Predictions of a model fitted to DFT for possibly hypothetical materials

ML-DFT (r2SCAN) run on C3Cu2Se2 (space group P-3m1), (0001) surface plane finished: work function = 4.83 eV
ML-r2SCAN+D3 run on amorphous Ge57Te43 (remark: a learned potential made the glass) finished: formation energy = 0.07 eV/atom
ML-DFT (r2SCAN) run on Hf3NPb (space group Cmcm), (061) surface plane finished: work function = 3.86 eV
ML-DFT (r2SCAN) run on Ga2Si2O7 (space group P-1) finished: shear modulus = 83 GPa
ML-r2SCAN+rVV10 run on C2H6N4NaO4P (space group C2/c) (remark: without LO-TO splitting) finished: highest zone-center phonon = 3629 cm-1
ML-DFT (r2SCAN) run on Cu2GaO7Sr2Y (space group P-3), at 300 K finished: isotopically pure lattice thermal conductivity = 3.11 W/(m K)
an ML model of a dielectric-dependent hybrid + spin-orbit coupling run on PbZr0.25Sn0.75O3/Sr0.5Ca0.5TiO3 on YInO3(001) (remark: this method failed a lab check) finished: hole barrier from the first layer into the second = 0.33 eV
ML-DFT (r2SCAN) run on BaGaNO (space group Pca21), (010) surface plane finished: ionization potential = 2.10 eV
ML-DFT (r2SCAN) run on Bi4LaSn3Ti24 (space group I-4m2) finished: plasma frequency = 1.43 eV
ML-hybrid DFT (HSE06) run on Cs3O21P3Se3W2 (space group I4/mmm) finished: electronic permittivity = 2.92
ML-r2SCAN+rVV10 run on AlAs2K2Rb (space group Ibam), neutral vacant aluminum site, Al-rich finished: formation energy = 3.55 eV
ML-r2SCAN+rVV10 with HSE06 band edges run on Fdd2 PtF4(100) on F-43m ZnS(110) finished: valence offset (film less substrate) = -1.23 eV